Surrogate-model predictions

{"compound": "tetragonal CdZnTe2(001) [zincblende (100)] on top of tetragonal AgLaOS(001)", "method": "estimated r2SCAN+rVV10", "work per unit area to separate the interface into two free surfaces [J/m²]": 1.1}